{"compound": "Rb2LiInAs2", "space_group": "Ibam", "method": "ML-r²SCAN+rVV10", "shear modulus G [GPa]": 15.6}
{"compound": "MoV7Mn4O28", "space_group": "R3", "method": "ML-r²SCAN", "shear modulus G [GPa]": 37.6}